Calculated results with some random noise added

crystal	system	theory	binding energy for p-type limit, EF = Ev (energy cost of separating the pair) [eV]
low quartz (silicon(IV) oxide)	arsenic–fluorine complex (As_{Si}–F_{O})	approximate HSE	-0.81